Estimates, from a fitted model

Columns: ML-estimated shear modulus μ [GPa]; ML-estimated thermal conductivity λ [W/(m K)]; ML-estimated enthalpy of formation [eV/atom]
Fe<sub>2.06</sub>Se<sub>1.94</sub>: 19 5.2 -0.36
EuLa<sub>6</sub>Al<sub>2</sub>C<sub>14</sub>: 45 3.41 -0.31
Nd<sub>0.3</sub>Er<sub>0.7</sub>Si<sub>1.67</sub>: 55 13.1 -0.72
FeCoCu<sub>2</sub>: 56 57 0.06
titanium diarsenide (TiAs<sub>2</sub>): 79 5.9 -0.71
hexagonal La<sub>2</sub>AlMg<sub>9</sub> (P6/mmm): 23 14.2 -0.17
NbSb<sub>0.9158</sub>Bi<sub>0.0482</sub>: 70 5.4 -0.37
Si<sub>3</sub>Sb<sub>2</sub>O<sub>9</sub>: 37 3.16 -2.5